Surrogate-model predictions (not calculations)

ML-r2SCAN shifted to the HSE06 gap predicts that S8Sc3SeTl3 (R-3m) has a direct-transition absorption coefficient α(589 nm) of 6.6 per μm.

ML-r2SCAN shifted to the HSE06 gap + spin-orbit coupling gives FeO3Se (Pnma) a direct-transition absorption coefficient α(589 nm) of 0.0 per μm.

ML-r2SCAN+rVV10 shifted to the HSE06 gap predicts that CdTe4Tl6 (P63mc) has a direct-transition absorption coefficient α(589 nm) of 25.8 per μm.

ML-r2SCAN shifted to the HSE06 gap gives F6HfPd (R-3) a direct-transition absorption coefficient α(589 nm) of 0.0 per μm.

ML-r2SCAN+U shifted to the HSE06 gap gives Lu2O43Tl9V2Zr15 (P-1) a direct-transition absorption coefficient α(589 nm) of 0.1 per μm.

ML-r2SCAN+rVV10 shifted to the HSE06 gap predicts that Ag3Br4CuS2Se6 (P21/c) has a direct-transition absorption coefficient α(589 nm) of 4.1 per μm.

ML-r2SCAN+rVV10 shifted to the HSE06 gap predicts that CeCl6NaRb (P-31c) has a direct-transition absorption coefficient α(589 nm) of 0.0 per μm.

ML-r2SCAN+rVV10 shifted to the HSE06 gap gives Ba2BrN (R-3m) a direct-transition absorption coefficient α(589 nm) of 0.1 per μm.

ML-r2SCAN shifted to the HSE06 gap + spin-orbit coupling gives Cl19Ga3Pb5 (I4cm) a direct-transition absorption coefficient α(589 nm) of 0.0 per μm.

ML-r2SCAN shifted to the HSE06 gap gives K4TeO5 (I4) a direct-transition absorption coefficient α(589 nm) of 0.0 per μm.

ML-r2SCAN shifted to the HSE06 gap gives NiO9Rb2Si2Sn3 (C2/c) a direct-transition absorption coefficient α(589 nm) of 0.0 per μm.

ML-r2SCAN shifted to the HSE06 gap predicts that Ce3MoN6 (Cc) has a direct-transition absorption coefficient α(589 nm) of 0.1 per μm.